None of the values below was calculated or measured; each is a machine-learned estimate of what the named method would yield. Some random noise has been added.

The predicted neutral complex binding energy for the Se-on-Ge substitution with an extra Mn atom between lattice sites as its nearest neighbour in SiGe (F-43m), using ML-estimated HSE06, is 0.78 eV.
Note on Ge (Fd-3m) containing a single Ag interstitial attached to a single GaV defect (remark: all defects neutral): interstitial trapping energy with ML-estimated HSE06 is about 3.5 eV.
Modelling a pair of adjacent defects in silicon comprising La substituting for Si and a single Ti atom replacing Si with ML-estimated HSE06, one finds that the binding energy (cost of moving the two defects far apart, all species neutral) is 3.05 eV.
Question: For silicon containing the Pt_i defect and an extra B atom between lattice sites as nearest neighbours, what is the defect-pair binding energy (all species neutral, positive for attraction) in ML-estimated HSE06? Answer: 1.21 eV.
With ML-estimated HSE06, the association energy (energy released on pairing, with all species neutral) for the nearest-neighbour configuration of the W_Si substitutional defect and an extra Cu atom between lattice sites in SiGe (F-43m) is 1.65 eV.
